Using hexagonal Pd0.948Ge0.9445Al0.0095Si1.098 (P6_222)? Its ML-estimated lattice constant c is 8.19 Å. Using P4/mbm Nd2Ni2B? Its ML-estimated lattice constant c is 4.575 Å.